compound  space group  method  ρ(300 K) [μΩ·cm]
Ta5H4S2  I4/mmm  ML-DFT (r2SCAN)  39.3
Zr4Co16CuAu3  F-43m, cubic  ML-DFT (r2SCAN)  48
Ti6C5O  C2/m, monoclinic  ML-DFT (r2SCAN)  16.9
MgHf3C2  P6_3/mmc, hexagonal  ML-DFT (r2SCAN)  33.5
ErMgIn  I4/mmm  ML-DFT (r2SCAN)  23.4
Al4V3Cu2Ir3Au6  P6_3mc, hexagonal  ML-DFT (r2SCAN)  70
CrNi2TeSe  Pnma  ML-DFT (r2SCAN)  72
Hf4Ti8Cr3Cu3Ru2  P4/mmm  ML-DFT (r2SCAN)  55
ScNbN2  I-43d, cubic  ML-DFT (r2SCAN)  47
TiNbB3  Cmcm, orthorhombic  ML-DFT (r2SCAN)  9.3
Li9Zr14Co4Au7  Fm-3m, cubic  ML-DFT (r2SCAN)  104
TaV4Ga3  Immm, orthorhombic  ML-DFT-PBEsol  65